A fitted model's guesses (not simulated directly)

| Compound | Space group | Method | Modulus of elasticity [GPa] |
|---|---|---|---|
| Lu$_{8}$Ga$_{16}$Ni$_{7}$Pt | Cmcm | ML-r2SCAN | 162 |
| Ti12Ir3As | P-3 | ML-r²SCAN+rVV10 | 120 |
| TiMnReMo$_{12}$Se$_{24}$ | I4/mmm | ML-r²SCAN+rVV10 | 84 |
| Ca$_{16}$Bi$_{31}$SbO$_{64}$ | Cm | ML-r²SCAN+rVV10 | 73 |
| NaPd$_{3}$O$_{6}$ | Cmmm | ML-r2SCAN | 165 |
| Sr$_{2}$NaVO | P2$_{1}$/m | ML-r²SCAN+rVV10 | 30 |
| Cr$_{3}$In$_{2}$Ga | P4/mmm | ML-r2SCAN | 118 |
| Co$_{2}$PtZr$_{4}$Se$_{12}$ | C2/m | ML-r²SCAN+rVV10 | 44 |